compound; symmetry; case; theory; remark; result
PdZnK4S4(1 2 0); Pccm; from the bulk band edges; ML-HSE06; -; ionization potential 4.4 eV
Ir (111)/V2O5 (001) interface; -; -; ML-r2SCAN+rVV10 with HSE06 band edges; -; electron barrier 0.5 eV
HoDyK6Sb4O12; Cmcm; -; ML-PBEsol+U; without LO-TO splitting; top optical phonon 762 cm⁻¹
PtNaRbP2; Cmcm; -; ML-r²SCAN; -; predicted band gap 0.6 eV
Ca5Ge3O11; P-1; substitutional Sb impurity at the Ge site (Sb(Ge)), defect formation energy minimized over growth conditions; ML-r2SCAN with HSE06 band edges; further charges may be stable; formation energy with Fermi level in mid gap 1.2 eV
Al4ZnAg8(1 0 -1); C2/m; -; ML-r²SCAN; -; surface energy 1.0 J/m²
Fd-3m MgAl2O4(110) on Pnma La2TiO5(100), fit 3; -; -; ML-r2SCAN+rVV10 with HSE06 band edges; -; valence offset (film less substrate) -0.4 eV
MgLa3(2 1 1); Pm-3m; -; ML-r²SCAN; -; surface energy 0.8 J/m²